Rough figures, taken from calculations and perturbed at random.

With the approximate LDA (VASP, on a learned potential's structure, grain ang: 16, mesh ang: 48, relaxed ang: 10) functional, the segregation energy per defect for the S-doped Rh Σ3(111) grain boundary (interstitial site 1) works out to about -0.28 eV.
Note on a Σ5(310) Mo grain boundary with C at interstitial sites 1 and 2 (2-fold supercell): segregation energy per defect with approximate r²SCAN (VASP, on a learned potential's structure, cutoff ev: 450, mesh ang: 32, semicore: True) is -1.99 eV.
If you need the segregation energy per defect for the Ru (10-12) GB + O interstitial (site #1), approximate r²SCAN (VASP, on a learned potential's structure, cutoff ev: 450, mesh ang: 32, semicore: True) gives -2.0 eV.
Note on a (21-30) grain boundary in ruthenium with interstitial oxygen at both site 1 and site 2: segregation energy per defect with approximate r²SCAN (Ansatz, on a learned potential's structure, coarse mesh) is -1.97 eV.
In this work, the segregation energy per defect for a Σ3(112) grain boundary in Mo with S at both interstitial site 2 and the roomy substitutional site (3-fold supercell) at the approximate DFT-r2SCAN level is -0.7 eV.
Q: What is the approximate LDA (Quantum ESPRESSO, on a learned potential's structure) segregation energy per defect for a (10-11) grain boundary in Ru with a vacancy at the loose site in a 2-fold supercell? A: about 0.12 eV.
Turning to the Mo Σ3(111) CSL boundary with O solute in interstitial void no. 2 (2-fold simulation cell), the approximate DFT-r2SCAN segregation energy per defect amounts to -2.7 eV.
For the S-doped Cu Σ9(221) grain boundary (open substitutional site, 2× cell), the segregation energy per defect expected from approximate r²SCAN (VASP, on a learned potential's structure, cutoff ev: 450, mesh ang: 32) is about -0.6 eV.
Applied to the Σ3(112) tungsten grain boundary with hydrogen in interstice 3 and silicon replacing the host atom at the tight site, approximate r²SCAN (Ansatz, on a learned potential's structure, grain ang: 14, mesh ang: 24) gives the segregation energy per defect as -0.06 eV.
Note on a Σ5 twist (100) grain boundary in Mo, second form, with S in hole 2: segregation energy per defect with approximate DFT-r2SCAN is about -2.24 eV.
Q: What is the approximate LDA (VASP, on a learned potential's structure, mesh ang: 32) segregation energy per defect for the O-decorated Σ11(332) boundary in Cu (interstitial position 1)? A: about -0.9 eV.
Using approximate r²SCAN (Ansatz, on a learned potential's structure, mesh ang: 32), we find that the segregation energy per defect for a Σ5(310) grain boundary in Cu with C in hole 1 is about -0.77 eV.
As for the W Σ9(114) GB doped interstitially with B at site 1 (cell enlarged by a factor of 2), the segregation energy per defect with approximate r²SCAN (Ansatz, relaxing) comes out at -4.52 eV.
Entry for a (11-24) grain boundary in Ru with C in hole 2: approximate HSE06 (Ansatz, on a learned potential's structure, coarse mesh) segregation energy per defect = about -1.69 eV.
The approximate r²SCAN (Ansatz, on a learned potential's structure, mesh ang: 32) prediction for the segregation energy per defect of a Σ7(123) grain boundary in Mo with its tight atom taken out, in a 2-fold cell is -1.48 eV.
